Surrogate-model predictions for real and hypothetical materials (not simulated directly)

Q: What does ML-r²SCAN+rVV10 give for Ba2Au (P-3m1)?
A: The ΔHf is -0.5 eV atom⁻¹.

Q: What does ML-HSE give for the (001) surface of Cs2KLiO2 (I4/mmm) (from the bulk band edges)?
A: The ionization energy is 2.1 eV.